Machine-learning estimates, not calculations

ML-predicted r2SCAN+rVV10 gives the HfN(100) (Fm-3m)/AuZn(110) (Pm-3m) interface a work of separation of 2.17 J/m².